Estimated by a model fitted to DFT

monoclinic HfO2 in P21/c, Mn substituting for Hf next to Zr replacing a Hf atom
functional: ML-HSE06
remark: shallow levels aren't counted
ε(-1/-2) measured down from the conduction band edge: 2.88 eV

silicon, Be interstitial paired with a Ni interstitial
functional: ML-predicted HSE06
defect-pair binding energy for Be_i(0) + Ni_i(0) → Be_i–Ni_i(0): 0.41 eV

beta-SiC, Sb on C's site next to Y on Si's site
functional: surrogate HSE06
binding energy for Sb_C(+1) + Y_Si(-1) → Sb_C–Y_Si(0): 0.63 eV

α-Al2O3 in R-3c, nearest-neighbour pair of an extra Fe atom between lattice sites and one Cl atom in an interstitial position
functional: surrogate HSE06
remark: shallow levels aren't counted
E(+2/+1) − E_VBM: 2.96 eV